Q: What does ML-r2SCAN with HSE06 band edges give for YSi/Ge(001) (remark: this method failed a lab check)?
A: The Schottky barrier height for electrons is 0.38 eV.

Task: estimate the ML-r2SCAN+rVV10 result for amorphous Al38Y32Si30 oxynitride with 20% N (remark: a learned potential made the glass).
Answer: energy of formation ΔEf -2.96 eV per atom

Q: What does ML-r2SCAN+D3 give for As₂₆Si₇Te₅₂Zn₁₅ glass (remark: a learned potential made the glass)?
A: The per-atom formation energy is -0.05 eV per atom.

Q: What does ML-r²SCAN give for a neutral oxygen vacancy defect in RbOs₂O₆ (space group P3̄1m) (O-rich conditions)?
A: The defect formation enthalpy ΔHf is 2.94 eV.

Q: What does ML-HSE give for BaLaAlTiO₆ (space group P4₂/mmc)?
A: The high-frequency relative permittivity is 4.61.

Q: What does ML-r²SCAN give for Al₄GeC₄ (space group P6₃mc)?
A: The predicted bandgap energy is 1.24 eV.

Q: What does ML-r²SCAN give for CaMgCd2S4 (space group Fmm2) (remark: without LO-TO splitting)?
A: The highest optical phonon frequency at Γ is 352 cm⁻¹.

Q: What does ML-r2SCAN with HSE06's shift give for Ti₀.₇₇In₀.₂₃O₁.₈₈₅ glass (remark: a learned potential made the glass; this method failed a lab check)?
A: The predicted Tauc gap is 3.98 eV.

Q: What does ML-r2SCAN+U give for Bi₂PFeO₆ (space group P2₁/c)?
A: The hole mass is 2.75 m₀.

Q: What does ML-r2SCAN+rVV10 give for a neutral tellurium vacancy defect in Sc₄AgTe (space group Pnma) (Te-rich conditions)?
A: The defect formation enthalpy ΔHf is 4.39 eV.

Q: What does ML-r2SCAN with HSE06 band edges give for interstitial yttrium in Y₃Mo(PO₄)₄ (space group P1) (remark: further charges may be stable)?
A: The ε(+/0) − Ev is 3.27 eV.

Task: estimate the ML-r2SCAN+rVV10 result for PrEuTiO₄ (space group Pca2₁).
Answer: shear modulus μ 67 GPa